amorphous As oxynitride with 88% N
functional: ML-r²SCAN+rVV10
remark: a learned potential made the glass
tensile modulus: 65 GPa

non-crystalline YSeS (atomic ratio Y:Se:S = 24:63:13)
functional: ML-r²SCAN+rVV10
remark: a learned potential made the glass
tensile modulus: 33.8 GPa

amorphous Ta42Hf33Lu17La8 oxynitride with 7% N
functional: ML-r²SCAN+rVV10
remark: a learned potential made the glass
tensile modulus: 117 GPa

non-crystalline FeTaBP (atomic ratio Fe:Ta:B:P = 51:5:10:34)
functional: ML-r2SCAN
remark: a learned potential made the glass; the modulus is about 15% above a fully relaxed glass's
tensile modulus: 158 GPa

non-crystalline Sn<sub>26</sub>Hf<sub>5.1</sub>Al<sub>1.7</sub>In<sub>1</sub>O<sub>66.2</sub>
functional: ML-r²SCAN+rVV10
remark: a learned potential made the glass
tensile modulus: 133 GPa

non-crystalline Si–Al–B–O–N (34.2 at.% Si, 3.2 at.% Al, 2.4 at.% B, 27.1 at.% O and 33.1 at.% N)
functional: ML-r²SCAN+rVV10
remark: a learned potential made the glass
tensile modulus: 171 GPa

non-crystalline Sr–Si–O–N (22.7 at.% Sr, 22.7 at.% Si, 27.3 at.% O and 27.3 at.% N)
functional: ML-r²SCAN+rVV10
remark: a learned potential made the glass
tensile modulus: 86 GPa

amorphous Fe75Zr14Si11
functional: ML-r2SCAN
remark: a learned potential made the glass; the modulus is about 15% above a fully relaxed glass's
tensile modulus: 134 GPa